Surrogate-model predictions

Formula	Case	Method	Binding energy (positive if they attract) (between neutral defects) [eV]
fluorite CaF2	vacancy of F next to interstitial N	ML-predicted HSE06	4.85